Estimates from a network trained on simulations for known or invented materials (not calculations)

an ML model of a learned potential gives amorphous As36Si15Te49 a density (d) of 4.78 g cm⁻³.
an ML model of a learned potential gives Si0.74Y0.26O1.16N0.474 glass a density (d) of 3.32 g cm⁻³.
an ML model of a learned potential predicts that 49.5Y2O3–33.9Al2O3–16.5SiO2 glass (mol%) has a density (d) of 4.20 g cm⁻³.
an ML model of a learned potential gives Ge17Ga34Se24Te25 glass a density (d) of 4.89 g cm⁻³.
an ML model of a learned potential gives As22Ge7S71 glass a density (d) of 2.60 g cm⁻³.
an ML model of a learned potential gives amorphous As45La34Y21 oxynitride with 40% N a density (d) of 5.27 g cm⁻³.
an ML model of a learned potential gives Si0.83Sr0.09Mg0.08O1.471N0.239 glass a density (d) of 2.62 g cm⁻³.
an ML model of a learned potential gives Si30Te6Se64 glass a density (d) of 3.17 g cm⁻³.